Provenance: each value below was estimated by a machine-learned model emulating the named method, and none was calculated or measured. Some random noise has been added.

The ML-estimated r²SCAN prediction for the solute segregation energy (energy with the dopant at its preferred interface site less that with it in the semiconductor) of a single Sb atom replacing Si at the junction of Hf<sub>3</sub>Ge<sub>2</sub> (U3Si2 type) and Si (100) (remark: an idealized interface) is -0.4 eV.
For the W_i defect at the Si (100) face beneath a layer of La (remark: an idealized interface), the ML-estimated r²SCAN interface segregation energy (referenced to the dopant inside the semiconductor, negative if the best interface site attracts it) is about -2.3 eV.
Here the dopant segregation energy (best interface site relative to the semiconductor interior, negative if the interface is preferred) for Sb at a site normally held by Si at the interface of Nb (bcc) on SiGe (100) (remark: an idealized interface) is given by ML-estimated r²SCAN as about -1.2 eV.
Our ML-estimated r²SCAN estimate of the interfacial dopant segregation energy for Zr (hcp) on Ge (100) with substitutional Sb on the Ge site at the interface (remark: an idealized interface) is about -1.45 eV.
In the ML-estimated r²SCAN description of the C-on-Si substitution at the interface of W<sub>5</sub>Si<sub>3</sub> on Si (111) (remark: an idealized interface), the solute segregation energy (energy with the dopant at its preferred interface site less that with it in the semiconductor) is about -1.16 eV.
